Estimates for ideal, clean interfaces

{"formula": "Cd(101̄1) covered by WSi₂(110)", "xc": "surrogate r²SCAN+rVV10", "work of separation W_sep [J/m^2]": 1.97}
{"formula": "TiN(001)/SrO-terminated SrTiO₃(001) (cubic perovskite type)", "xc": "surrogate r²SCAN+rVV10", "remark": "this method failed a lab check: a work of adhesion's change between two substrates", "work of separation W_sep [J/m^2]": 0.79}
{"formula": "ZrTe(101̄0) covered by Ti₂AlC(0001)", "xc": "surrogate r²SCAN+rVV10", "work of separation W_sep [J/m^2]": 2.71}
{"formula": "I-42m Zr3GeO8(101) on Pnnm FeAs2(010)", "xc": "surrogate r²SCAN+rVV10", "work of separation W_sep [J/m^2]": 0.74}
{"formula": "ZrSe₂(0001) covered by TbHg(110)", "xc": "surrogate r²SCAN+rVV10", "remark": "this method failed a lab check: work of separation", "work of separation W_sep [J/m^2]": 1.39}
{"formula": "WSi₂(110) covered by Ir₃Si(110)", "xc": "surrogate r²SCAN+rVV10", "work of separation W_sep [J/m^2]": 5.34}
{"formula": "Pm-3n Nb3Au(100) on Fm-3m Ir(111)", "xc": "surrogate r²SCAN+rVV10", "work of separation W_sep [J/m^2]": 5.16}
{"formula": "ZnSe₂(100) covered by ZrN(100)", "xc": "surrogate r²SCAN+rVV10", "remark": "this method failed a lab check: work of separation", "work of separation W_sep [J/m^2]": 1.8}
{"formula": "Ge(111) covered by BaMg₂P₂(0001)", "xc": "surrogate r²SCAN+rVV10", "work of separation W_sep [J/m^2]": 1.12}
{"formula": "P63/mmc Mg(0001) on P-43m Cu3TaS4(110)", "xc": "surrogate r²SCAN+rVV10", "remark": "this method failed a lab check: work of separation", "work of separation W_sep [J/m^2]": 0.87}
{"formula": "Cmc21 Mg2PN3(100) on Pbca ZnAs(001)", "xc": "surrogate r²SCAN+rVV10", "work of separation W_sep [J/m^2]": 0.85}
{"formula": "Bi₁₂SiO₂₀(110) covered by fcc Co(100)", "xc": "surrogate r²SCAN+rVV10", "remark": "this method failed a lab check: work of separation", "work of separation W_sep [J/m^2]": 1.5}
{"formula": "TaO₂(100) covered by SmRh(111)", "xc": "surrogate r²SCAN+rVV10", "work of separation W_sep [J/m^2]": 2.2}
{"formula": "SrSi₆N₈(100) covered by ZrC(100)", "xc": "surrogate r²SCAN+rVV10", "remark": "this method failed a lab check: work of separation", "work of separation W_sep [J/m^2]": 2.54}
{"formula": "La(001) on PdCoO2(01−11) (delafossite structure)", "xc": "surrogate r²SCAN+rVV10", "remark": "this method has passed no lab check, and failed one on pairs that react", "work of separation W_sep [J/m^2]": 3.9}
{"formula": "YCu₅(101̄0) covered by Ni₃Sn₄(100)", "xc": "surrogate r²SCAN+rVV10", "work of separation W_sep [J/m^2]": 3.44}